Estimated by a model fitted to DFT

| Formula | Theory | Separation work [J/m2] |
|---|---|---|
| orthorhombic LaGaO₃(100) grown on tetragonal InGaSb₂(100) [zincblende (110)] | surrogate r2SCAN+rVV10 | 0.72 |